Formula; Space group; Theory; Energy of formation [eV/atom]
La8NiGa2; C2/m; ML-r²SCAN; -0.30
triclinic SrFe3Sb2(PO4)6; No. 1; ML-r²SCAN+U; -2.25
Ir3In7; Im-3m; ML-r²SCAN; -0.24
tetragonal CaYMgIn; No. 99; ML-r²SCAN; -0.35